Within ML-r²SCAN+rVV10, amorphous Te$_{0.51}$Se$_{0.36}$P$_{0.13}$ (remark: a learned potential made the glass) is found to have a volumetric mass density of 4.9 g/cm^3.
Within ML-r²SCAN+rVV10, Ba5 F1 Sb3 in I4/mcm is found to have an effective mass (holes) of 0.5 m_0.
Zn4Be6Sn3Si7N20 in Pc was studied in ML-HSE06 hybrid DFT, where its predicted band-gap energy equals 4.3 eV.
Within ML-r2SCAN meta-GGA, Ge2 Hf3 O3 Zn2 in R$\bar{3}$m is found to have an E$_f$ of -1.8 eV atom⁻¹.
Within ML-r2SCAN meta-GGA, Ag1 Bi1 Cu2 Te4 in I$\bar{4}$2m is found to have an E$_f$ of 0.0 eV atom⁻¹.
V in Mo at 450 K was studied in ML-r2SCAN meta-GGA, where its grain boundary segregation free energy equals 0.0 eV.
Cu with Be in solid solution (500 K) was studied in ML-r2SCAN meta-GGA, where its grain boundary segregation free energy equals -0.4 eV.
a TaN (10$\bar{1}$0) [P$\bar{6}$2m]/rhombohedral Bi$_2$Te$_2$Se (0001) stack was studied in ML-r²SCAN+rVV10 with HSE06 band edges (remark: this method failed a lab check), where its n-type Schottky barrier equals -0.8 eV.
the interface of KTa0.5Nb0.5O3 with CaSnO3, coherently strained to (001)-oriented BiAl0.25Sc0.75O3 was studied in an ML model of a dielectric-dependent hybrid + SOC (remark: this method failed a lab check), where its valence band lineup (KTa$_{0.5}$Nb$_{0.5}$O$_3$ measured from CaSnO$_3$) equals 0.7 eV.
Interstitial Mg in BaMg(TiO3)2 in R-3c (in the growth that favours it most) was studied in ML-r²SCAN with HSE06 band edges (remark: further charges may be stable), where its formation energy (E$_F$ = E$_g$/2) equals -1.1 eV.
AlC$_4$O$_4$·6H$_2$O in P2$_1$/c was studied in ML-r²SCAN+U+rVV10, where its electron effective mass equals 7 m_0.
Within ML-r²SCAN+rVV10, zinc-blende ZnTe (100) on top of cubic YN (100) (remark: this method failed a lab check) is found to have an ideal work of separation of 0.9 J m⁻².